Machine-learning estimates for known or invented materials:

a-TeYTaOx (Te:Y:Ta = 45:40:15) was studied in ML-DFT-r2SCAN (remark: a learned potential made the glass), where its formation energy per atom equals -2.49 eV/atom.
a-SiAlOx (Si:Al = 96:4) was studied in ML-DFT-r2SCAN (remark: a learned potential made the glass), where its formation energy per atom equals -2.92 eV/atom.